Learned estimates of DFT results for real and hypothetical materials.

compound  method  remark  result
In₀.₀₆₂₅Al₀.₆₂₅Ga₀.₃₁₂₅As₀.₈₁₂₅P₀.₁₈₇₅/AlGaAs (31.25% Al) (substrate: GaAs(001))  ML-HSE06 + spin-orbit coupling  this method failed a lab check  conduction band discontinuity ΔEc (positive if higher in Al₀.₃₁₂₅Ga₀.₆₈₇₅As) 0.02 eV
InGaAs (93.75% In)/InGaAs (50% In) (substrate: In₀.₁₂₅Ga₀.₈₇₅As(001))  ML-HSE06 + spin-orbit coupling  this method failed a lab check  conduction band discontinuity ΔEc (positive if higher in In₀.₅Ga₀.₅As) 0.24 eV
In0.625Al0.25Ga0.125As/AlAs0.8125Sb0.1875 on InP(001)  ML-HSE06 + spin-orbit coupling  this method failed a lab check  conduction band discontinuity ΔEc (positive if higher in AlAs₀.₈₁₂₅Sb₀.₁₈₇₅) 0.48 eV
AlGaN (12.5% Al)/InGaN (18.75% In) (substrate: ZnO(0001))  ML-HSE06 + spin-orbit coupling  this method failed a lab check  conduction band discontinuity ΔEc (positive if higher in In₀.₁₈₇₅Ga₀.₈₁₂₅N) -0.60 eV
AlGaAs (6.25% Al)/In₀.₀₆₂₅Al₀.₄₃₇₅Ga₀.₅As (substrate: GaAs(110))  ML-HSE06 + spin-orbit coupling  this method failed a lab check  conduction band discontinuity ΔEc (positive if higher in In₀.₀₆₂₅Al₀.₄₃₇₅Ga₀.₅As) 0.29 eV
ZnSe/InAlP (50% In) (substrate: InP(001))  ML-HSE06 + spin-orbit coupling  this method failed a lab check  conduction band discontinuity ΔEc (positive if higher in In₀.₅Al₀.₅P) 0.09 eV
MgSe/Al₀.₆₂₅Ga₀.₃₇₅As₀.₄₃₇₅Sb₀.₅₆₂₅ (substrate: InP(001))  ML-HSE06 + spin-orbit coupling  this method failed a lab check  conduction band discontinuity ΔEc (positive if higher in Al₀.₆₂₅Ga₀.₃₇₅As₀.₄₃₇₅Sb₀.₅₆₂₅) 0.19 eV
InAlAs (6.25% In)/In₀.₁₂₅Ga₀.₈₇₅As₀.₃₇₅Sb₀.₆₂₅ (substrate: InP(001))  ML-HSE06 + spin-orbit coupling  this method failed a lab check  conduction band discontinuity ΔEc (positive if higher in In₀.₁₂₅Ga₀.₈₇₅As₀.₃₇₅Sb₀.₆₂₅) -0.16 eV
CdS0.6875Se0.0625Te0.25/In0.5625Ga0.4375As0.5625Sb0.4375 on GaAs0.3125Sb0.6875(110)  ML-HSE06 + spin-orbit coupling  this method failed a lab check  conduction band discontinuity ΔEc (positive if higher in In₀.₅₆₂₅Ga₀.₄₃₇₅As₀.₅₆₂₅Sb₀.₄₃₇₅) 0.08 eV
SiGe (37.5% Ge)/SiSn (6.25% Sn) (substrate: Si₀.₂₅Ge₀.₇₅(001))  ML-HSE06 + spin-orbit coupling  this method failed a lab check  conduction band discontinuity ΔEc (positive if higher in Si₀.₉₃₇₅Sn₀.₀₆₂₅) -0.18 eV
In₀.₅Ga₀.₅As₀.₉₃₇₅Sb₀.₀₆₂₅/GaAsSb (68.75% Sb) (substrate: InAs(001))  ML-HSE06 + spin-orbit coupling  this method failed a lab check  conduction band discontinuity ΔEc (positive if higher in GaAs₀.₃₁₂₅Sb₀.₆₈₇₅) 0.47 eV
In₀.₁₂₅Al₀.₀₆₂₅Ga₀.₈₁₂₅As/Zn₀.₃₁₂₅Cd₀.₃₇₅Mg₀.₃₁₂₅S₀.₆₈₇₅Se₀.₃₁₂₅ (substrate: GaAs(001))  ML-HSE06 + spin-orbit coupling  this method failed a lab check  conduction band discontinuity ΔEc (positive if higher in Zn₀.₃₁₂₅Cd₀.₃₇₅Mg₀.₃₁₂₅S₀.₆₈₇₅Se₀.₃₁₂₅) -0.02 eV
InAsP (56.25% P)/AlGaSb (25% Al) (substrate: GaSb(001))  ML-HSE06 + spin-orbit coupling  this method failed a lab check  conduction band discontinuity ΔEc (positive if higher in Al₀.₂₅Ga₀.₇₅Sb) 0.84 eV
AlAs0.4375P0.5625/AlSb on InAs(001)  ML-HSE06 + spin-orbit coupling  this method failed a lab check  conduction band discontinuity ΔEc (positive if higher in AlSb) 0.86 eV
GaP/In₀.₃₁₂₅Ga₀.₆₈₇₅As₀.₂₅P₀.₇₅ (substrate: InSb(001))  ML-HSE06 + spin-orbit coupling  this method failed a lab check  conduction band discontinuity ΔEc (positive if higher in In₀.₃₁₂₅Ga₀.₆₈₇₅As₀.₂₅P₀.₇₅) 0.14 eV
In0.375Al0.625P/Al0.5Ga0.5As on GaAs(001)  ML-HSE06 + spin-orbit coupling  this method failed a lab check  conduction band discontinuity ΔEc (positive if higher in Al₀.₅Ga₀.₅As) 0.35 eV